1. orthorhombic Sr5Ca intermetallic [Amm2]: ML-DFT-r2SCAN plasma frequency 2.15 eV
2. hexagonal MgAl3ZrN5 (magnesium aluminum zirconium nitride) [P63mc]: ML-DFT-r2SCAN formation energy -1.53 eV/atom